Neural-network predictions for possibly hypothetical materials (not calculations).

ML-HSE06 + spin-orbit coupling gives the Cd0.25Mg0.75S–In0.3125Al0.6875As0.8125P0.1875 heterointerface on a (001) Si0.75Ge0.25 substrate (remark: this method failed a lab check) a CBO (In0.3125Al0.6875As0.8125P0.1875 − Cd0.25Mg0.75S) of 0.1 eV. ML-r2SCAN gives Pt5TiSb in #123 a B0 of 202 GPa. ML-r2SCAN with HSE06 band edges gives the Mg5Ga2/GaN (0001) contact (remark: this method failed a lab check) an electron barrier height of 0.9 eV. ML-r2SCAN predicts that Ir3FeZr2(10-17) surface in #166 has a surface energy γ of 2.4 J/m².